Surrogate-model predictions

| Crystal | Symmetry | Case | Theory | Migration barrier [eV] |
|---|---|---|---|---|
| CaF$_{2}$ (calcium difluoride) | Fm$\bar{3}$m | interstitial bromine diffusion, fluorite-type, q=-1 | ML-DFT (r2SCAN) | 0.87 |
| ZnSe | F-43m | P migration by the interstitial mechanism, zinc-blende, charge +1 | ML-predicted hybrid DFT (HSE06) | 0.79 |
| ZrO$_{2}$ (zirconium oxide) | P4$_{2}$/nmc | interstitial platinum diffusion, tetragonal, q=+2 | estimated DFT (r2SCAN) | 1.94 |
| InP (indium monophosphide) | F$\bar{4}$3m | interstitial argon diffusion, zinc-blende, q=+2 | ML-hybrid DFT (HSE06) | 1.52 |
| Ga$_{2}$O$_{3}$ (gallia) | C2/m | interstitial molybdenum diffusion, β-phase, q=+3 | ML-estimated DFT (r2SCAN) | 1.38 |
| 4H-SiC | - | manganese–vacancy pair moving on the carbon sublattice, 1+ charge state | surrogate DFT (r2SCAN) | 5.22 |
| TiO$_{2}$ (titanium(IV) oxide) | I4$_{1}$/amd | interstitial chromium diffusion, anatase, q=+6 | ML-predicted hybrid DFT (HSE06) | 2 |
| HfO2 | P21/c | In migration by the interstitial mechanism, monoclinic, charge +1 | estimated DFT (r2SCAN) | 2.25 |
| Ge | Fd-3m | Lu migration by the interstitial mechanism, diamond-cubic, charge +1 | ML-predicted DFT (r2SCAN) | 1.44 |
| Sc2O3 | Ia-3 | Hf migration by the interstitial mechanism, bixbyite, charge +4 | ML-DFT (r2SCAN) | 2.28 |
| Si2N2O | Cmc21 | Ge migration by the interstitial mechanism, orthorhombic, charge -2 | ML-predicted DFT (r2SCAN) | 0.98 |
| ZnS (zinc(II) sulfide) | F$\bar{4}$3m | interstitial zirconium diffusion, zinc-blende, q=+4 | estimated hybrid DFT (HSE06) | 1.81 |
| LiTaO$_{3}$ (lithium metatantalate) | R3c | interstitial iron diffusion, rhombohedral, q=+3 | ML-DFT (r2SCAN) | 1.93 |
| C (carbon) | Fd$\bar{3}$m | interstitial silver diffusion, diamond-cubic, q=+1 | ML-estimated DFT (r2SCAN) | 2.38 |
| Cu$_{2}$O (dicopper oxide) | Pn$\bar{3}$m | interstitial silver diffusion, cuprite, q=+1 | estimated DFT (r2SCAN) | 0.27 |
| YF$_{3}$ (yttrium(III) fluoride) | Pnma | interstitial antimony diffusion, orthorhombic, q=-1 | estimated DFT (r2SCAN) | 0.57 |
| ZnTe (zinc telluride) | F$\bar{4}$3m | migration of the Sr$_\text{Zn}$–V$_\text{Zn}$ pair, zinc-blende, q=-2 | ML-estimated DFT (r2SCAN) | 1.63 |
| ZrSiO$_{4}$ (zirconium(IV) silicate) | I4$_{1}$/amd | interstitial selenium diffusion, zircon-type, q=0 | ML-estimated DFT (r2SCAN) | 0.35 |
| GaN (gallium mononitride) | P6$_{3}$mc | interstitial fluorine diffusion, wurtzite, q=+1 | surrogate hybrid DFT (HSE06) | 2.21 |
| Si (elemental silicon) | Fd$\bar{3}$m | interstitial niobium diffusion, diamond-cubic, q=-1 | ML-estimated DFT (r2SCAN) | 2.05 |
| GeO2 | P42/mnm | B migration by the interstitial mechanism, rutile, charge +1 | ML-DFT (r2SCAN) | 1.24 |
| GaAs | F-43m | Nb migration by the vacancy mechanism, zinc-blende, on Ga's site, paired with a vacancy of Ga, charge -1 | ML-predicted DFT (r2SCAN) | 2.04 |
| La$_{2}$O$_{3}$ (lanthanum(III) oxide) | P$\bar{3}$m1 | migration of the Re$_\text{La}$–V$_\text{La}$ pair, hexagonal, q=-2 | surrogate DFT (r2SCAN) | 2.59 |
| Al2O3 | R-3c | I migration by the vacancy mechanism, corundum, on O's site, paired with a vacancy of O, charge -1 | ML-predicted DFT (r2SCAN) | 5.08 |